Machine-learning estimates, not calculations

We ran ML-hybrid DFT (HSE06) on interstitial tellurium diffusion in monoclinic HfO2 [P21/c, monoclinic] (+2 charge state) and found that its migration barrier is 2.46 eV.
When interstitial lanthanum diffusion in zinc blende BN [F-43m, cubic] (+3 charge state) is calculated with surrogate DFT (r2SCAN), the migration barrier is 2.97 eV.